ML estimates for materials that may not exist.

When Sc4N2S3 [C2/m, monoclinic] (for T = 300 K) is calculated with ML-r2SCAN meta-GGA, the heat capacity weighted anharmonic linewidth percent of frequency is 1.14.